Machine-learning estimates, not calculations

{"compound": "InGaZnO4", "space_group": "P2/m", "system": "Lu_In-Zn_In pair, an ordered alloy", "method": "ML-estimated HSE06", "binding energy with pair and constituents neutral [eV]": 0.12}
{"compound": "wurtzite GaN", "space_group": "P63mc", "system": "first-neighbour pair formed by Ta occupying one Ga site and the Re_Ga substitutional defect", "method": "ML-predicted HSE06", "association energy for Re_Ga(+1) + Ta_Ga(+2) → Re_Ga–Ta_Ga(+3) [eV]": -0.63}